ML estimates for possibly hypothetical materials.

Calculations on intermetallic Zr2Pd9Hg (P4/mmm) with ML-DFT-r2SCAN yield a formation energy of -0.65 eV per atom.
Calculations on Co5IrPt4 (P4/mmm) with ML-DFT-r2SCAN yield a shear modulus of 111 GPa.
Calculations on a Sc5Si3 contact to AlP (001) with ML-r²SCAN with HSE06 band edges (remark: this method failed a lab check) yield an electron barrier of 0.35 eV.
With ML-DFT-r2SCAN, we obtain for a RhTe contact to c-BN (110) an interface energy of 3.30 J/m².
Calculations on a LaTi/amorphous HfO2 gate stack with ML-DFT-r2SCAN (remark: a learned potential made the glass) yield a unrelaxed work of separation of 3.21 J/m².
Calculations on P22.3Bi3.7Si2.4Sc2.1O69.4 glass with ML-DFT-r2SCAN (remark: a learned potential made the glass) yield a static dielectric constant of 7.07.
With ML-DFT-r2SCAN, we obtain for the barium palladium bismuth antimonide Ba3Pd4Bi2Sb2 (P-31m) a plasma frequency of 3.48 eV.
Calculations on the interface between Ag (111) and LiGaO2 (100) with ML-r²SCAN+rVV10 with HSE06 band edges yield an electron barrier of 2.13 eV.